# Output of a DFT surrogate for known or invented materials (not simulated directly)

ML-r²SCAN run on Ti7WMn8P12 (Pm) finished: bulk elastic modulus = 132 GPa
ML-r2SCAN+U run on lithium aluminum molybdenum oxide LiAlMo4O8 (P63mc, hexagonal) finished: bulk elastic modulus = 169 GPa